Estimated by a model fitted to DFT

formula & method & remark & separation work [J/m2] \\
\hline
cubic ZrRu(110) on top of spinel ZnCr2O4(100) & estimated r2SCAN+rVV10 & this method failed a lab check: work of separation & 3.5 \\